ML estimates for known or invented materials

[ML-HSE06 with spin–orbit coupling] ZnTe/InP₀.₄₃₇₅Sb₀.₅₆₂₅ heterojunction, (001) orientation, at the in-plane lattice constant of GaSb (remark: this method failed a lab check): conduction band offset Ec(InP₀.₄₃₇₅Sb₀.₅₆₂₅) − Ec(ZnTe) = -1.1 eV
[ML-HSE06 with spin–orbit coupling] Si₀.₀₆₂₅Ge₀.₉₃₇₅/Si₀.₆₈₇₅Ge₀.₁₈₇₅Sn₀.₁₂₅ heterojunction, (110) orientation, at the in-plane lattice constant of Si₀.₂₅Ge₀.₇₅ (remark: this method failed a lab check): conduction band offset Ec(Si₀.₆₈₇₅Ge₀.₁₈₇₅Sn₀.₁₂₅) − Ec(Si₀.₀₆₂₅Ge₀.₉₃₇₅) = -0.3 eV